Q: What does ML-r²SCAN+rVV10 give for the 1L HfS2/TiC (100) interface?
A: The unrelaxed work of separation W_sep is 0.53 J m⁻².

Task: estimate the ML-r²SCAN+rVV10 result for monolayer MoSi2N4 on NbSe2.
Answer: unrelaxed work of separation W_sep 0.30 J m⁻²

Task: estimate the ML-r²SCAN+rVV10 result for the 1L BiOBr/Ta2Se interface.
Answer: unrelaxed work of separation W_sep 0.27 J m⁻²

Task: estimate the ML-r²SCAN+rVV10 result for the 1L SnO/Au (110) interface.
Answer: unrelaxed work of separation W_sep 1.25 J m⁻²

Task: estimate the ML-r²SCAN+rVV10 result for monolayer MoTe2 on CoSi2(111).
Answer: unrelaxed work of separation W_sep 0.42 J m⁻²

Task: estimate the ML-r²SCAN+rVV10 result for monolayer α-In2Se3 (octahedral In down) on Ir(110).
Answer: unrelaxed work of separation W_sep 2.52 J m⁻²

Task: estimate the ML-r²SCAN+rVV10 result for the 1L phosphorene/IrO2 (110) interface.
Answer: unrelaxed work of separation W_sep 2.65 J m⁻²

Q: What does ML-r²SCAN+rVV10 give for the 1L TiS3/TaSe2 interface?
A: The unrelaxed work of separation W_sep is 0.29 J m⁻².

Task: estimate the ML-r²SCAN+rVV10 result for the 1L SnSe/Mo (111) interface.
Answer: unrelaxed work of separation W_sep 3.84 J m⁻²

Task: estimate the ML-r²SCAN+rVV10 result for monolayer arsenene on Hf(0001).
Answer: unrelaxed work of separation W_sep 3.54 J m⁻²

Q: What does ML-r²SCAN+rVV10 give for the 1L InSe/TiTe2 interface?
A: The unrelaxed work of separation W_sep is 0.25 J m⁻².

Q: What does ML-r²SCAN+rVV10 give for monolayer GeS on Au(111)?
A: The unrelaxed work of separation W_sep is 0.82 J m⁻².

Task: estimate the ML-r²SCAN+rVV10 result for the 1L Bi2Se3/Cu (111) interface.
Answer: unrelaxed work of separation W_sep 1.09 J m⁻²

Q: What does ML-r²SCAN+rVV10 give for monolayer arsenene on Mo(111)?
A: The unrelaxed work of separation W_sep is 4.41 J m⁻².

Q: What does ML-r²SCAN+rVV10 give for the 1L ZrS2/TiTe2 interface?
A: The unrelaxed work of separation W_sep is 0.26 J m⁻².

Q: What does ML-r²SCAN+rVV10 give for the 1L Bi2Te3/Bi (0001) interface?
A: The unrelaxed work of separation W_sep is 0.34 J m⁻².